* LaGeI (2L): ML-r2SCAN+rVV10 (remark: this method failed a lab check) interfacial work of separation 0.230 J/m^2
* glassy Si₀.₈₇P₀.₁₃O₀.₁₈₇N₁.₂₅₂: ML-r2SCAN+rVV10 (remark: a learned potential made the glass) elastic modulus (E) 233 GPa